{"compound": "K2HfF4·2H2O", "space_group": "P42/mnm", "method": "ML-r²SCAN", "electron band mass [mₑ]": 1.0}